Estimates, from a fitted model

Columns: ML-estimated a-axis lattice constant [Å]; ML-estimated bulk modulus K [GPa]; ML-estimated enthalpy of formation ΔH_f [eV/atom]; ML-estimated shear modulus [GPa]
Cs<sub>2</sub>MnCl<sub>6</sub> (#164) | 9.36 11.3 -1.69 6.3
InAuSn1.95Si0.05 (P4/nmm) | 4.981 63 -0.13 16
La<sub>0.53</sub>Y<sub>0.47</sub>H<sub>3</sub> (#225) | 5.921 71 -0.62 46
TbTe<sub>3</sub>Os (#221) | 6.70 70 -0.71 29
H<sub>0.6</sub>Ti<sub>2.4</sub>N<sub>1.29</sub> (#166) | 4.376 212 -1.36 120
In<sub>21</sub>Zn<sub>25</sub> (#167) | 8.01 57 -0.03 16
MgCd<sub>0.85</sub>Zn<sub>0.15</sub>Se<sub>2</sub> (#115) | 4.433 52 -1.08 17
Ca<sub>3</sub>(TaO<sub>4</sub>)<sub>2</sub> (#166) | 6.020 103 -3.30 53
V<sub>2</sub>B (#140) | 5.286 238 -0.60 180
Fe<sub>0.1</sub>Mn<sub>0.9</sub>Se (#225) | 6.66 53 -0.76 24
NdYV<sub>2</sub>O<sub>8</sub> (#141) | 7.30 121 -3.17 47
K<sub>4</sub>V<sub>5</sub>CuBrO<sub>15</sub> (#75) | 9.86 36.0 -2.28 17
Na<sub>6</sub>Ca<sub>3</sub>P<sub>4</sub>S<sub>16</sub> (#160) | 9.53 29.4 -1.24 15
CsCoCuF<sub>6</sub> (#136) | 8.33 34.1 -2.34 18
NaZnFeF<sub>6</sub> (#136) | 6.083 59 -2.70 28
K<sub>0.25</sub>Rb<sub>0.75</sub>AgC<sub>2</sub>N<sub>2</sub> (#163) | 8.34 15.7 0.03 6.7
La<sub>4</sub>H<sub>6</sub>Os (#167) | 8.57 64 -0.63 30
YCo2Bi2 (I4/mmm) | 4.412 85 -0.29 32
Co<sub>2</sub>Cr<sub>0.6</sub>Ti<sub>0.4</sub>Al (#221) | 5.195 189 -0.37 100
Ba<sub>4</sub>C<sub>2</sub>Cs<sub>4</sub>F<sub>5</sub> (#114) | 6.026 26.1 -2.09 12
Co<sub>2.62</sub>Al<sub>0.38</sub>O<sub>4</sub> (#227) | 8.26 232 -1.60 80
Si<sub>0.96</sub>Ge<sub>0.04</sub>C (#160) | 3.162 216 -0.36 190
Zr<sub>3</sub>Ir<sub>4</sub> (#148) | 10.77 217 -0.86 51
La<sub>0.91</sub>Bi<sub>0.09</sub>Co<sub>1.91</sub>As<sub>2</sub> (#139) | 4.042 86 -0.76 53